Machine-learning estimates for possibly hypothetical materials:

a-MgO-WO3-TiO2 (molar ratio 48:37:15); ML-r²SCAN (remark: a learned potential made the glass); static dielectric constant ε_0: 12.4
RaGd2PdO5 (space group P4/mbm); ML-r2SCAN and HSE06; static ε_r: 23.3
Sr0.5Pb0.5SnO3/La0.5Y0.5InO3 heterostructure on a (001) PbTiO3 substrate; an ML model of a dielectric-dependent hybrid + SOC (remark: this method failed a lab check); valence band step from La0.5Y0.5InO3 to Sr0.5Pb0.5SnO3: 0.37 eV
largely disordered Zr3Nb in contact with amorphous Al2O3, with 4.5 O/nm² at the interface; ML-r²SCAN (remark: a learned potential made the glass); W_sep (unrelaxed): 2.96 J/m²
Ca7Au4O (space group C2/m); ML-r²SCAN; predicted energy band gap: 0.00 eV
Y9Al2Zn9Sn2 (space group F222); ML-r²SCAN; bulk resistivity at room temperature: 81 micro-ohm cm
Zr6BI12(13-41) slab (space group R-3); ML-r²SCAN; ΔE_OOH* (r2SCAN): 2.97 eV
tetragonal CdGeAs2(101) with an InSe(0001) (P63/mmc) overlayer; ML-r2SCAN+rVV10 with HSE06 band edges; valence band step from CdGeAs2 to InSe: -0.89 eV
a-TeO2-SiO2 (44 mol% SiO2, balance TeO2); ML-r²SCAN (remark: a learned potential made the glass); static dielectric constant ε_0: 11.5
Bi2ZrS5 (space group Cmcm), (312) surface; ML-r²SCAN; ionization potential: 5.90 eV
SrSe (space group P63mc), N-on-Se substitution, at the chemical potential limit most favorable to the defect; ML-r2SCAN with HSE06 band edges (remark: further charges may be stable); formation energy (E_F = E_g/2): 2.00 eV
ZrFePd6 (space group P4/mmm), (112) surface; ML-r²SCAN; electron work function: 4.71 eV